Estimates, from a fitted model

For each compound: ML-estimated heat of formation [eV/atom]; ML-estimated melting point [kelvin]; ML-estimated highest Γ-point phonon frequency [cm^-1]; ML-estimated volume per atom [Å³]
SmOF = -4.2 2456 470 14.15
KW3S3 (P63/m) = -0.78 1468 440 21.1
RhOCl (Pmmn) = -0.9 1098 610 16.34
Sr10LiCd7 = -0.25 848 190 36.7
Gd1.45Y0.55O3 = -3.8 2537 610 15.50
Hf2Ir3Ge (P63/mmc) = -0.8 2423 260 16.13
Li2CS3 = -0.74 690 1200 19.72
ScI3 = -1.4 1009 250 38.3
Ba2CaSO6 = -2.8 1868 950 14.04
CoFeTi2 = -0.39 1637 290 13.28
Co11.7Mo1.3 = 0.00 1541 270 11.48
LuMn0.85Ge0.15O2.968 (Pnma) = -3.0 1957 710 11.68
Mg2Sb (P4/nmm) = -0.37 1171 250 25.0
HgAg4F6 = -1.2 712 390 15.18
Lu0.3Tb0.7VO4 = -3.2 2005 900 13.41
HfAs3 = -0.65 1533 240 19.07
Ca2ZrSiGe = -0.72 1736 340 23.6
HfTeS = -1.4 1693 300 26.2
Mg2ZnO3 = -2.7 2187 590 9.59
Mg5Pb3 = -0.14 780 210 26.5
NH4Al(TeO4)2 = -1.3 736 2200 11.19
BaO3 = -1.6 1134 970 15.58
Nd3Sb4 = -1.1 1758 180 29.0
H2Cl3 = -0.52 176 2200 21.1